TaPdPt2 [I4/mmm] was studied in ML-r²SCAN, where its G equals 113 GPa.

Within ML-r²SCAN, Mn3FeNi6 [Cm] is found to have a heat of formation of -0.15 eV/atom.